Estimates only: a machine-learned model predicted what each named method would give, and no value below is a calculation or measurement. Some random noise has been added.

System: Ta3N5(011) coated with Co(0001), with C at a dose of 5.3e14 cm^-2 at the boundary (remark: not checked against measurements); functional: estimated r²SCAN; work of separation (relaxed separated slabs minus the joined interface, per unit area, with the impurity on its preferred side): 1.87 J m⁻².
Within estimated r²SCAN, the interfacial segregation energy for an extra Mn atom between lattice sites at the interface between amorphous Ga2O3 and Ge(100) (remark: an idealized interface; a learned potential made the glass) comes to -1.34 eV.
Note on the Sb(0001)/Si-terminated W5Si3(110) interface with Cl at 6.7 atoms per nm² (remark: not checked against measurements): work of separation (relaxed, with the impurity staying on whichever surface gives the lower energy) with estimated r²SCAN is 0.0 J m⁻².
Our estimated HSE estimate of the binding energy (positive if they attract) (between neutral defects) for a complex of carbon on a lattice site and a nitrogen interstitial (C$_\text{Ge}$–N$_\text{i}$) in diamond-cubic germanium (No. 227) is 1.24 eV.
For Mg substituting for Si at the ZrC (rock salt)/Si(110) interface (remark: an idealized interface), the segregation energy at the estimated r²SCAN level of theory is -3.2 eV.
Next is Fe on Si's site next to interstitial N in diamond cubic Si (Fd-3m), where estimated HSE puts the complex binding energy (positive if bound) for neutral pair from neutral constituents at 1.52 eV.
Going by estimated HSE, the binding energy of the complex for neutral pair from neutral constituents (positive if bound) for the (Mo_{i} + Cr_{Cu}) complex in Cu2O (red copper oxide) (Pn-3m) should be 2.0 eV.
For the interstitial detachment energy (cost of moving the added interstitial far from the cluster, all species neutral) of diamond-cubic Ge (Fd-3m) containing an interstitial Li atom attached to a cluster of four Si substituted next to a vacancy, estimated HSE yields 0.84 eV.
With exchange and correlation described by estimated r²SCAN, the best-site segregation energy for Al occupying one Si site at the SiGe(100) face beneath a layer of Ru2Si (Co2Si type) (remark: an idealized interface) is -0.8 eV.
For interstitial Au next to interstitial N in diamond cubic Si (Fd-3m), we find the estimated HSE binding energy Eb (neutral pair from neutral constituents, isolated defects minus complex) to be about 1.3 eV.
The binding energy of the complex (positive = bound) for neutral pair from neutral constituents for P on C's site next to Sn on Si's site in 4H-SiC (P63mc), according to estimated HSE, is 1.0 eV.
Question: For Cd(0001) deposited over S at 3.6 atoms per nm² on Ti2N(110) (remark: not checked against measurements), what is the film-substrate work of separation (including relaxation, with the impurity remaining on the surface where it is more stable) in estimated r²SCAN? Answer: 1.0 J m⁻².
In this work, the relaxed adhesion energy (work per area to split the interface, minimized over which surface keeps the impurity) for the interface between Co(0001) and TiN(110) containing N at 4.8 atoms per nm² (remark: this method has passed no lab check, and failed one on pairs that react) at the estimated r2SCAN+rVV10 level is 2.6 J m⁻².
Using estimated r2SCAN+rVV10, we find that the interfacial work of separation (both surfaces relaxed, impurity retained by the one that binds it more strongly) for an overlayer of Ti(0001) on CaF2(111) with 1.00 ML of N at the buried interface (remark: this method failed a lab check: a work of adhesion's change between two substrates) is 0.4 J m⁻².
If you need the binding energy (energy released on pairing) for neutral pair from neutral constituents for the (Ta_{i} + S_{Ge}) complex in diamond-cubic Ge (Fd-3m), estimated HSE gives 1.8 eV.
Applied to a Ta–N defect pair (Ta_B–N_i) in BN (F-43m), estimated HSE gives the pairing energy (neutral pair from neutral constituents, positive = bound) as about 3.8 eV.
The short answer is that the estimated HSE association energy (neutral pair from neutral constituents, energy released on pairing) for the Fe_i-Mg_Si complex in zincblende SiGe (F-43m, modeled as an ordered alloy) is 1.3 eV.
